Surrogate-model predictions

We ran ML-predicted r2SCAN+rVV10 on Ca(111) on TaN-ended Ta2N(10−11) (ε-Fe2N structure) (remark: this method has passed no lab check, and failed one on pairs that react) and found that its work of separation is 2.08 J/m2. When tetragonal Pr2O2Te(103) deposited on rhombohedral KYS2(10-14) is calculated with ML-predicted r2SCAN+rVV10, the work of separation is 0.97 J/m2.